Estimated by a model fitted to DFT

At the ML-predicted r2SCAN+rVV10 level, I4/mcm Nb5Si3(101) on R-3c Ni3C(11-23) shows a work of separation of 4.3 J/m².

At the ML-predicted r2SCAN+rVV10 level, Pm-3m ErMg(100) on P6422 TaSi2(10-10) shows a work of separation of 3.48 J/m².

According to ML-predicted r2SCAN+rVV10, PrMg2(111) deposited on LuRh2(111) has a work of separation of 3.47 J/m².

At the ML-predicted r2SCAN+rVV10 level, Pt3Sn(111)/MoN(10−11) (remark: this method has passed no lab check, and failed one on pairs that react) shows a work of separation of 2.74 J/m².

At the ML-predicted r2SCAN+rVV10 level, P4/mbm Mo3B2(201) on P4/mmm CuAu(101) shows a work of separation of 3.5 J/m².

At the ML-predicted r2SCAN+rVV10 level, hexagonal CdSe(10-10) deposited on SrGeO3(10-1) shows a work of separation of 0.53 J/m².

At the ML-predicted r2SCAN+rVV10 level, Be(0001)/O-terminated PtCoO2(0001) (remark: this method has passed no lab check, and failed one on pairs that react) shows a work of separation of 3.94 J/m².

According to ML-predicted r2SCAN+rVV10, SrSn(010) deposited on TiSi2(001) (Cmcm) has a work of separation of 1.01 J/m².

At the ML-predicted r2SCAN+rVV10 level, TiSi2(001) (Fddd) deposited on LaCu2(0001) shows a work of separation of 3.28 J/m².

According to ML-predicted r2SCAN+rVV10, As2Te3(100) deposited on BaHfN2(001) has a work of separation of 0.52 J/m².

According to ML-predicted r2SCAN+rVV10, MgGeO3(110) deposited on Sm2O2Te(103) has a work of separation of 1.1 J/m².

According to ML-predicted r2SCAN+rVV10, LuIr2(100) deposited on Ti5Si3(10-10) has a work of separation of 4.53 J/m².